In0.375Al0.25Ga0.375As0.5Sb0.5/InAs on GaSb(001) by ML-HSE06 with spin–orbit coupling (remark: this method failed a lab check) → electron barrier from the first layer into the second -0.64 eV
Ru2Si on 4H-SiC(000-1) by ML-r2SCAN with HSE06 band edges (remark: this method failed a lab check) → electron barrier 1.28 eV
Zr2Cu on ZnSe(001) by ML-r2SCAN meta-GGA → interface energy -0.52 J/m²
Al1 C1 Ta2 (P63/mmc) by ML-r2SCAN, quasi-harmonic to first order → mean linear thermal expansion at 300 K by r2SCAN 6.1 10⁻⁶/K
Pt(111) on CaF2(110) (fluorite structure) by ML-r2SCAN+rVV10 (remark: this method failed a lab check) → work of separation 0.56 J/m²
CoRh4IrSn2 (P4/mmm) by ML-r2SCAN meta-GGA → plasma frequency 3.46 eV
Mg2 N3 P1 (P21/c) by ML-r2SCAN meta-GGA → shear modulus 95 GPa
I4/mcm TlInTe2(100) on I-42m Cu2CdGeTe4(110) by ML-r2SCAN+rVV10 with HSE06 band edges → valence offset (film less substrate) -0.39 eV